Properties predicted by machine learning for possibly hypothetical materials:

We ran ML-r2SCAN on Sc2SrNb3 (P6_3/mmc, #194) and found that its states at Fermi level with spin-orbit coupling is 1.1 per eV per atom.

When In3GaGeSiAs4 (Cm) is calculated with ML-r2SCAN+rVV10, the cohesive energy is 3.5 eV/atom.

When La2YGa2 (P4/mbm, #127) is calculated with ML-r2SCAN, the states at the Fermi level is 0.9 per eV per atom.

When Sm2CrIO9 (P-1, #2) is calculated with ML-r2SCAN+rVV10, the distance to the next valence band is 0.18 eV.

When UP2O8I (C2/m, #12) is calculated with ML-r2SCAN shifted to the HSE06 gap, the birefringence at 589 nm is 0.6.

When Y2CuGeO6 (R3) (at 300 K) is calculated with ML-r2SCAN, the median lifetime (heat carriers) is 6 ps.

When Rb3AgS2 (R-3c) (at 300 K) is calculated with ML-r2SCAN, the four phonon percent of heat carrying phonons scattering is 11.

We ran ML-r2SCAN on Sc8La7W14 (C2/m, #12) and found that its states at Fermi level is 0.9 per eV per atom.

When BiMnO(SbO4) (P2_1/c, #14) (at 300 K) is calculated with ML-r2SCAN+U, the lattice thermal conductivity in 100 nm grains is 1.8 W/(m K).

We ran ML-r2SCAN on CaSrTa2Ge2 (C222, #21) and found that its transverse sound speed is 2.4 km/s.

We ran ML-r2SCAN on RuRh2 (I4mm, #107) and found that its rms Fermi velocity is 5.8 ×10⁵ m/s.

When Ca4ZnCdFe2N4 (Pmmm, #47) is calculated with ML-r2SCAN, the elastic constant (C33) is 156 GPa.

When Sc6Mn2Sn (Immm, #71) is calculated with ML-r2SCAN, the rms Fermi velocity is 1.5 ×10⁵ m/s.

We ran ML-r2SCAN+rVV10 on LaBiSb2 (P4/mmm, #123) and found that its elastic constant (C44) is 13 GPa.

We ran ML-r2SCAN on Ga4Co3Al16 (P4/mmm, #123) and found that its absorption of a small sphere in water (400 to 700 nm) is 8.1 μm²/μm³.

We ran ML-r2SCAN+rVV10 and r2SCAN on Cs2BaU2Se7 (I4/mmm, #139) and found that its hole Frohlich coupling is 2.5.

When Ti2HfIr4P3 (P-4m2, #115) is calculated with ML-r2SCAN, the reflectance (dip in reflectance) is 46 %.

When Y2Zn12CuAg (P4/mmm, #123) is calculated with ML-r2SCAN, the states at the Fermi level is 0.37 per eV per atom.

When BaSr3Mg7Pt2 (P-4, #81) is calculated with ML-r2SCAN, the vibrational free energy (298 K) is -44 meV/atom.

We ran ML-r2SCAN+rVV10 on Ba6SeTe5 (C2/m, #12) and found that its mean phonon frequency is 82 cm-1.

We ran ML-r2SCAN on IrGa2Si2 (C2/m, #12) and found that its mean interband ε2 from 800 to 2500 nm is 24.

We ran ML-r2SCAN on Au2MgSn3S8 (R-3m) and found that its hole mass (along c) is 1.4 m_e.

We ran ML-r2SCAN+SOC on Ge5TeSe4 (I4) and found that its conduction spin splitting is 43 meV.

We ran ML-r2SCAN on Zr4InSiO2 (P-6m2, #187) and found that its reflectance (550 nm) is 55 %.